Machine-learning estimates, not calculations

Formula; Symmetry; Case; Functional; Result
4H-silicon carbide; P63mc, no. 186; gallium–nitrogen defect pair (Ga_{Si}–N_{Si}); ML-predicted DFT-HSE06; E_bind (energy released on pairing) for (Ga_{Si}-N_{Si})′′ from Ga_{Si}′ + N_{Si}′ -0.2 eV
monoclinic hafnium oxide; -; carbon substituting for oxygen complexed with vanadium in an interstitial position; estimated DFT-HSE06; E_bind (energy released on pairing) for (C_{O}-vanadium_{i})^•••••• from C_{O}^•••• + vanadium_{i}^•• -1.11 eV
indium phosphide (InP); -; beryllium–calcium defect pair (Be_{In}–Ca_{In}); ML-DFT-HSE06; E_bind (energy released on pairing) for (Be_{In}-Ca_{In})^× from Be_{In}′ + Ca_{In}′ + 2 h⁺ 0.31 eV
theta-Al2O3; C2/m; vacancy of Al next to interstitial Ni; surrogate DFT-HSE06; E_bind (energy released on pairing) for n-type limit, EF = Ec 1.11 eV
wurtzite AlN; P63mc; Sn on Al's site next to Zr on Al's site; ML-DFT-HSE06; E_bind (energy released on pairing) for (Sn_{Al}-Zr_{Al})^•• from Sn_{Al}^• + Zr_{Al}^• -0.55 eV
gallium arsenide (GaAs); -; selenium–potassium defect pair (Se_{As}–K_{i}); ML-predicted DFT-HSE06; E_bind (energy released on pairing) for (Se_{As}-K_{i})^× from Se_{As}^• + K_{i}^• + 2 e⁻ -0.07 eV
h-boron nitride; P63/mmc, no. 194; niobium–sodium defect pair (Nb_{B}–Na_{i}); ML-DFT-HSE06; E_bind (energy released on pairing) for (Nb_{B}-Na_{i})′ from Nb_{B}′ + Na_{i}^× 3.43 eV
bixbyite In2O3; Ia-3; N on O's site next to Ti on In's site; ML-DFT-HSE06; E_bind (energy released on pairing) for neutral pair from neutral constituents 1.24 eV